Surrogate-model predictions (not first-principles results)

With ML-r2SCAN, we obtain for K9Na9Ce2Si8S24 (#5) a distance to the next valence band of its spin of 0.56 eV.

Calculations on YFeCl5 (#148) with ML-r2SCAN+U yield a distance to the next valence band of its spin of 0.64 eV.